Machine-learning estimates (not calculations).

When Ni<sub>2</sub>TiF<sub>8</sub> (space group C2/m) is calculated with ML-r2SCAN+U, the modulus of elasticity in shear is 37 GPa.
We ran ML-DFT (r2SCAN) on dibarium stannate (Ba<sub>2</sub>SnO<sub>4</sub>) (space group P-3) and found that its electron effective mass is 0.4 mₑ.
When HgC<sub>6</sub>Zn<sub>10</sub>O<sub>4</sub>N<sub>2</sub>·2H<sub>2</sub>O (space group P2<sub>1</sub>) is calculated with ML-r2SCAN+rVV10, the modulus of elasticity in shear is 21 GPa.
We ran ML-r2SCAN+U on LaScMnVO<sub>6</sub> (space group C2/m) and found that its m<sub>h</sub> is 6 mₑ.